Fe(110) on SnO2(101) (rutile structure) / ML-r2SCAN+rVV10 (remark: this method failed a lab check) / interface separation energy 2.95 J m-2
CoAl(110) in contact with ZnAl₂O₄(001) / ML-r2SCAN+rVV10 (remark: this method failed a lab check) / interface separation energy 0.99 J m-2
Os(0001) on ZnO(11−20) (wurtzite structure) / ML-r2SCAN+rVV10 (remark: this method failed a lab check) / interface separation energy 1.80 J m-2
Ir(111) on KMgF3(110) (cubic perovskite structure) / ML-r2SCAN+rVV10 (remark: this method failed a lab check) / interface separation energy 0.56 J m-2
K(110) in contact with ZnWO₄(010) / ML-r2SCAN+rVV10 (remark: this method failed a lab check) / interface separation energy 0.76 J m-2
CuAu(101) in contact with Zr-terminated SrZrO₃(101) / ML-r2SCAN+rVV10 (remark: this method failed a lab check) / interface separation energy 1.15 J m-2
La(001) in contact with NaTaO₃(120) / ML-r2SCAN+rVV10 (remark: this method failed a lab check) / interface separation energy 1.70 J m-2
Rh(111) in contact with N-terminated Ta₂N(11−21) / ML-r2SCAN+rVV10 (remark: this method failed a lab check) / interface separation energy 3.44 J m-2